## AcSm7B8N16 (space group R-3m)
ML-DFT-r2SCAN results
bulk modulus: 147 GPa

## Fe9Sn (space group I4/m), Fe–Sn antisite pair, charge: 0
ML-DFT-r2SCAN results
energy to exchange two nearby atoms: 0.09 eV